VP on c-BN(001) by ML-r2SCAN meta-GGA → areal energy density of the interface 4.10 J/m^2
ScB2 on a SiGe(001) substrate by ML-r2SCAN meta-GGA → areal energy density of the interface 1.34 J/m^2
YGe on a 4H-SiC(0001) substrate by ML-r2SCAN meta-GGA → areal energy density of the interface 1.86 J/m^2
Pt3Te4 on a Ge(111) substrate by ML-r2SCAN meta-GGA → areal energy density of the interface 0.22 J/m^2
PtGa2 on 6H-SiC(000-1) by ML-r2SCAN meta-GGA → areal energy density of the interface 1.60 J/m^2
VPd2 on AlAs(001) by ML-r2SCAN meta-GGA → areal energy density of the interface 0.35 J/m^2
WIr3 on c-BN(001) by ML-r2SCAN meta-GGA → areal energy density of the interface 4.73 J/m^2
NbCr2 on an AlP(001) substrate by ML-r2SCAN meta-GGA → areal energy density of the interface 0.82 J/m^2
Ta2Ni on a Si(110) substrate, with Se segregation by ML-r2SCAN meta-GGA → areal energy density of the interface 0.26 J/m^2
Pt3Te4 on a SiGe(001) substrate by ML-r2SCAN meta-GGA → areal energy density of the interface 0.25 J/m^2
LuB2 on an InAlP2(001) substrate by ML-r2SCAN meta-GGA → areal energy density of the interface 0.53 J/m^2
Be5Au on an AlSb(110) substrate by ML-r2SCAN meta-GGA → areal energy density of the interface 0.99 J/m^2
TiS on a 6H-SiC(0001) substrate by ML-r2SCAN meta-GGA → areal energy density of the interface 1.65 J/m^2
NbC on a Cd2SeTe(001) substrate by ML-r2SCAN meta-GGA → areal energy density of the interface 0.79 J/m^2
Ta2AlC on an AlN(10-10) substrate by ML-r2SCAN meta-GGA → areal energy density of the interface 2.02 J/m^2
ErGa3 on an In2AsP(001) substrate by ML-r2SCAN meta-GGA → areal energy density of the interface -0.06 J/m^2
Eu on ZnO(10-10) by ML-r2SCAN meta-GGA → areal energy density of the interface -5.22 J/m^2
ScIn3 on AlAs(001) by ML-r2SCAN meta-GGA → areal energy density of the interface 0.36 J/m^2
ZrB12 on a ZnO(0001) substrate by ML-r2SCAN meta-GGA → areal energy density of the interface -1.26 J/m^2
TiCu2Al on a ZnO(000-1) substrate by ML-r2SCAN meta-GGA → areal energy density of the interface -1.92 J/m^2
PtIn2 on a GaN(000-1) substrate by ML-r2SCAN meta-GGA → areal energy density of the interface 1.77 J/m^2
Rh on a F-terminated diamond(110) substrate by ML-r2SCAN meta-GGA → areal energy density of the interface -2.40 J/m^2
CoAl on a 3C-SiC(001) substrate by ML-r2SCAN meta-GGA → areal energy density of the interface 2.14 J/m^2
TiPt8 on InP(001) by ML-r2SCAN meta-GGA → areal energy density of the interface -0.01 J/m^2